Every entry in this file is a machine-learned estimate of what the listed functional would return, not a calculated or measured result. Some random noise has been added.

The estimated HSE06 functional places the neutral-state binding energy for the B_i defect taken up by a single O vacancy in HfO2 (Pca21) at 0.9 eV.
If you need the segregation energy (negative when the best interface site is more stable than a site inside the semiconductor) for the Ag3Sn/Si(001) interface with interstitial Fe (remark: an idealized interface), estimated r2SCAN gives -1.6 eV.
Method: estimated r2SCAN+rVV10; property: work of adhesion (energy per area to part the interface into relaxed surfaces, leaving the impurity where the energy is lower); structure: Os(0001)/ReB2(11-20) (rhenium diboride structure) with 3/4 ML of C between film and substrate (remark: this method has passed no lab check, and failed one on pairs that react); value: about 4.0 J/m².
As for an overlayer of Pd(001) on W-ended W2B(001) (CuAl2 structure) with 6.5 atoms of N per square nanometre at the buried interface (remark: this method has passed no lab check, and failed one on pairs that react), the work of adhesion (energy per area to part the interface into relaxed surfaces, leaving the impurity where the energy is lower) with estimated r2SCAN+rVV10 comes out at 3.21 J/m².
System: the W(110)-on-TiN(110) (rock salt structure) interface carrying a sheet density of 6.6e14 Mg atoms per cm² (remark: not checked against measurements); functional: estimated r2SCAN; relaxed work of adhesion: 2.39 J/m2.
What does estimated r2SCAN give for the interfacial segregation energy (energy at the preferred interface site, taking the semiconductor interior as zero) of Al substituting for Si at the interface of Sc2Pt (relaxed from COD 2106085) on Si(110) (remark: an idealized interface)? -1.12 eV.
What does estimated HSE06 give for the binding energy (neutral pair relative to its separate neutral parts, positive if bound) of a single Li atom replacing Be and interstitial Ag side by side in BeO? 8.2 eV.
For a system consisting of the 1NN complex of Zr at a site normally held by Ge with an interstitial Fe atom in SiGe (F-43m), the estimated HSE06 pairing energy (isolated neutral defects minus neutral pair, positive if bound) is 1.9 eV.
For the Ba-on-Ge substitution immediately neighbouring H at an interstitial site in SiGe, ordered as zinc blende (the real alloy is random) (remark: all defects neutral), the binding energy at the estimated HSE06 level of theory is 2.3 eV.
In the estimated r2SCAN+rVV10 description of a film of V(110) on orthorhombic perovskite-type LaInO3(100) with H at 4.3 atoms per nm² at the interface (remark: this method failed a lab check: a work of adhesion's change between two substrates), the relaxed adhesion energy (work per area to split the interface, minimized over which surface keeps the impurity) is about 3.1 J/m².
In the case of an extra Hf atom between lattice sites located at the SiGe(110)/Hf5Si3 boundary (remark: an idealized interface), the interfacial dopant segregation energy from estimated r2SCAN is -2.8 eV.
Density functional theory with estimated HSE06 puts the pairing energy (isolated neutral defects minus neutral pair, positive if bound) for the Sc_i defect paired with the Li-on-Ge substitution at nearest-neighbour distance in SiGe, ordered as zinc blende (the real alloy is random) at 3.0 eV.
If estimated r2SCAN is used for the Al(111)/fluorite-type SrF2(110) boundary decorated with H at 0.18 monolayer coverage (remark: not checked against measurements), the resulting work of separation (relaxed, with the impurity staying on whichever surface gives the lower energy) is 0.4 J/m2.
Applied to the B_i defect in the interfacial region of NbIr/Si(110) (remark: an idealized interface), estimated r2SCAN gives the dopant segregation energy (best interface site relative to the semiconductor interior, negative if the interface is preferred) as about -2.9 eV.
Turning to the vacancy-centred Be2SV cluster in germanium (remark: all defects neutral), the estimated HSE06 overall binding energy amounts to 3.7 eV.
